Properties predicted by machine learning for known or invented materials (not first-principles results)

RuAl2Ca4C5 (C2/m, #12), (201)-oriented surface; ML-r²SCAN; surface formation energy: 0.99 J m-2
a-FeCoB (atomic ratio Fe:Co:B = 30:27:43); ML-r²SCAN (remark: a learned potential made the glass); formation energy E_f: -0.03 eV per atom
ScNH3Br3 (P-1, #2); ML-r²SCAN; static relative permittivity: 6.54
amorphous In48Sn47Nb5 oxide; ML-r2SCAN+rVV10 (remark: a learned potential made the glass); material density: 6.64 g/cc
Pd7Cu14Fe7Sc2Ba2Se33 (Fdd2, #43); ML-r²SCAN; bulk modulus: 65 GPa
InAsP (P content 93.75%)/GaAsSb (Sb content 12.5%) heterostructure, (001) orientation, at the in-plane lattice constant of Hg0.6875Zn0.3125Se; ML-HSE06 with spin–orbit coupling (remark: this method failed a lab check); CBM of GaAs0.875Sb0.125 relative to InAs0.0625P0.9375: -0.13 eV
SrCu3O4 (Cmmm); ML-r2SCAN+U+rVV10; bulk modulus: 99 GPa
Zn2Na3AsO6 (C2/m, #12), (131)-oriented surface; ML-r²SCAN; VBM depth below vacuum: 4.85 eV
Al2GaFe3 (P6/mmm, #191); ML-r2SCAN, quasi-harmonic to first order; r²SCAN orientation-averaged coefficient of linear thermal expansion at 300 K: 10.8 ×10⁻⁶ K⁻¹
Ga2Fe6Er3 (Im-3m, #229); ML-r²SCAN; electrical resistivity at 300 K: 100 uOhm cm
HfCu2Li2S4 (C2/m, #12), at 300 K; ML-r2SCAN+rVV10; k_L (no isotope scattering): 2.40 W/mK
V2Sr3O2S6 (C2/m, #12); ML-HSE; predicted VBM–CBM gap: 1.94 eV
Al4SnAs2Se (I-42m), (211) surface; an ML model of the study of adsorption in HSE06 (starting from r2SCAN+rVV10's structures); E_ads(S) from HSE06: -1.02 eV
Sn (101)/monolayer BiOI junction; ML-r2SCAN+rVV10 with HSE06 band edges (remark: this method failed a lab check); n-type barrier height: -0.37 eV
Pb4Ti3GeO12 (I4mm); ML-r²SCAN; predicted VBM–CBM gap: 2.37 eV
InGaAs (In content 68.75%)/In0.9375Ga0.0625As0.5625P0.4375 heterostructure, (001) orientation, at the in-plane lattice constant of InP; ML-HSE06 with spin–orbit coupling (remark: this method failed a lab check); VBM of In0.6875Ga0.3125As relative to In0.9375Ga0.0625As0.5625P0.4375: 0.16 eV